Estimates from a network trained on simulations for real and hypothetical materials (not calculations)

Calculations on a vacancy on the rubidium sublattice (V$_{Rb}$) in rhombohedral Rb$_{2}$NaAlH$_{6}$ (R-3m) with ML-r2SCAN with HSE06 band edges (remark: further charges may be stable) yield a transition level above valence band (0/-1) of 1.0 eV.

Calculations on monoclinic CsRb$_{2}$PaO$_{4}$(100) surface (C2/m) with ML-r2SCAN+rVV10 yield an ionization potential of 2.0 eV.

Calculations on a sulfur-on-germanium antisite (S$_{Ge}$) in rhombohedral ordered GeTe$_{0.5}$S$_{0.5}$ (R3m) (at the chemical potential limit most favorable to the defect) with ML-r2SCAN+rVV10 with HSE06 band edges (remark: further charges may be stable) yield a formation energy with Fermi level in mid gap of 0.5 eV.

With ML-r2SCAN, quasi-harmonic to first order, we obtain for B2 TaMo a mean linear thermal expansion at 300 K by r2SCAN of 6 10⁻⁶/K.

Calculations on tetragonal Y$_{2}$ScCoAg$_{5}$Sn$_{6}$ (P4$_{2}$/m) with ML-DFT (r2SCAN) yield a shear modulus of 28 GPa.

With ML-HSE06 with spin–orbit coupling, we obtain for the ZnCdSe (Zn fraction 0.8125)/Si$_{0.34375}$Ge$_{0.625}$Sn$_{0.03125}$ heterojunction, pseudomorphic on Ge(110) (remark: this method failed a lab check) a hole barrier from the first layer into the second of -1.3 eV.

With ML-HSE06, on the structure from B3LYP, we obtain for triclinic Gd$_{3}$Lu$_{5}$O$_{12}$ (P1) an electronic permittivity in HSE06 of 3.7.

Calculations on the (0001) surface of La2Y2O5 (R-3m) with ML-DFT-PBEsol yield a work function of 3.3 eV.

Calculations on the dilute limit of La doping in hexagonal metallic silver (P6$_{3}$/mmc) with ML-DFT (r2SCAN) yield a heat of solution from its element of 0.0 eV.

Calculations on In (101)/hexagonal MoTe$_{2}$ (0001), lattice match 2 with ML-r2SCAN+rVV10 with HSE06 band edges (remark: this method failed a lab check) yield an electron barrier of 0.3 eV.

With ML-DFT (r2SCAN), we obtain for Zr4CN2Cl2 (P-3m1) an estimated band gap of 0.0 eV.

With ML-DFT (r2SCAN), we obtain for monoclinic FrRb(NO$_{3}$)$_{2}$ (C2/c) a mean electron effective mass of 2.7 electron masses.